Surrogate-model predictions

monoclinic hafnium(IV) oxide, N-for-O substitution neighboring a Sc-for-Hf substitution
functional: surrogate HSE06 hybrid DFT
remark: shallow levels aren't counted
(2−/+) CTL above the VBM: 2.12 eV

3C-carborundum (F-43m), V_Si-mediated Sn_Si diffusion, doubly positive
functional: ML-estimated r2SCAN meta-GGA
migration barrier: 6.86 eV